# Predictions of a model fitted to DFT (not simulated directly)

formula  space group  system  method  result
lanthanum aluminum oxide (LaAl₃O₆)  Pca2₁  temperature: 300  ML-r2SCAN  κL (avg., isotopically pure, 300 K, r2SCAN-BTE) 2.74 W m⁻¹ K⁻¹
gallium aluminum selenide (GaAlSe₃)  R3m  absolute temperature 300 K  ML-r2SCAN  lattice thermal conductivity without isotope scattering 9.9 W m⁻¹ K⁻¹
TiHC₂O₃  P2₁/c  absolute temperature 300 K  ML-r2SCAN  lattice thermal conductivity without isotope scattering 4.7 W m⁻¹ K⁻¹
CsLiZnTe2  I-4m2  temperature: 300  ML-r2SCAN+rVV10  κL (avg., isotopically pure, 300 K, r2SCAN-BTE) 1.86 W m⁻¹ K⁻¹